# Neural-network predictions for materials that may not exist

Calculations on a-Ge0.1Si0.39Te0.36Se0.15 with ML-r2SCAN+D3 (remark: a learned potential made the glass) yield an estimated E_g excluding tail states of 1.41 eV.
With ML-r2SCAN, we obtain for Lu2Ca2BeHfTi2O12 [I41/acd] an estimated bandgap of 3.42 eV.
Calculations on Co2HfO5 [Pnnm] with ML-r2SCAN+U yield a bulk modulus of 179 GPa.
Calculations on the junction between KTaO3 and LaGa0.5Sc0.5O3, (001) orientation, at the in-plane lattice constant of SrTiO3 with an ML model of a dielectric-dependent hybrid + SOC (remark: this method failed a lab check) yield a valence band offset E_v(first layer) − E_v(second layer) of -0.17 eV.
With ML-HSE06, we obtain for CoSiO3 [R-3] an estimated bandgap of 4.59 eV.
With ML-r2SCAN+rVV10 with HSE06 band edges, we obtain for P21/c HfO2(10-1) covered by I4/mcm Mo2B(101) (remark: this method failed a lab check) an E_c − E_F at the interface of 1.82 eV.
With ML-r2SCAN+U, we obtain for ordered PtSn0.5Si0.5Se(10-11) surface [R3] a surface energy γ of 0.97 J/m2.
Calculations on a V_Mg center in MgGe2O5 [P-1] with ML-HSE06 (remark: further charges may be stable) yield a (0/−) level relative to the valence band maximum of 1.29 eV.
With ML-r2SCAN, we obtain for barium acetylide [Cmcm] (at 300 K) a lattice contribution to thermal conductivity in the isotopically pure limit of 5.8 W m-1 K-1.
Calculations on Au5Sn on 3C-SiC(001) with ML-r2SCAN with HSE06 band edges (remark: this method failed a lab check) yield an E_c − E_F at the interface of 0.33 eV.
With ML-r2SCAN+rVV10 with HSE06 band edges, we obtain for Pbcm PbO(100) on Pm-3m SrTiO3(100) a valence band offset E_v(film) − E_v(substrate) of 1.07 eV.
Calculations on Ta2C on an AlP(001) substrate with ML-r2SCAN with HSE06 band edges (remark: this method failed a lab check) yield an E_c − E_F at the interface of 0.47 eV.
With ML-r2SCAN, we obtain for the (010) surface of V2ReCoB3 [Cmcm] a work function Φ of 4.79 eV.
With ML-r2SCAN, we obtain for Zr2Sc3Co10Pt9 [I-42m] a free-carrier plasma frequency of 2.83 eV.
With ML-HSE06, we obtain for Be3(BO3)(PO4) [Cm] an estimated bandgap of 8.08 eV.
Calculations on La2Nd3Li2(100) surface [P-1] with ML-r2SCAN yield a surface energy γ of 0.76 J/m2.
With ML-HSE06 + SOC, we obtain for Al0.625Ga0.375N/Mg0.375Zn0.625O on ZnO(0001) (remark: this method failed a lab check) a conduction band offset E_c(second layer) − E_c(first layer) of -0.55 eV.
With ML-r2SCAN+rVV10, we obtain for a bilayer of YTe2Se (remark: this method failed a lab check) a work of separation of 0.387 J/m2.
Calculations on a dilute Sn impurity in body-centered tetragonal indium with ML-r2SCAN yield an enthalpy of solution from the pure element of 0.41 eV.
With ML-HSE06, on the structure from r2SCAN+rVV10, we obtain for Y3FeO6 [P21/c] an electronic part of the relative permittivity (ε_el) of 4.23.
Calculations on Lu2ZnS4 [Fd-3m] with ML-r2SCAN+rVV10 (remark: without LO-TO splitting) yield a highest-frequency Γ mode without LO–TO splitting of 350 cm⁻¹.
Calculations on C16H12CdN10O6 [P-1] with ML-r2SCAN and r2SCAN+rVV10 yield an electronic part of the relative permittivity (ε_el) of 3.01.
With ML-r2SCAN, we obtain for Li23Zr12N23 [R3] an optical dielectric constant calculated with r2SCAN of 7.09.
With ML-r2SCAN+U, we obtain for KCoSeO3F4 [P21/m] an estimated bandgap of 2.20 eV.